Neural-network predictions for possibly hypothetical materials (not simulated directly)

magnesium bismuthate (Bi2MgO6) (P-31m, no. 162) was studied in ML-r2SCAN meta-GGA, where its hole mass (along c) equals 2.13 m_e.
Within ML-r2SCAN+U, Li2ScTiO4 (Imm2) is found to have a hole mass (along c) of 9.5 m_e.